Values estimated by a neural network for real and hypothetical materials (not simulated directly).

[ML-r2SCAN] La3Bi2Te (P-3m1): resistivity at 300 K = 30.1 μΩ cm
[ML-PBEsol] La5Co4Ni3Bi2Ru (No. 119): resistivity at 300 K = 132 μΩ cm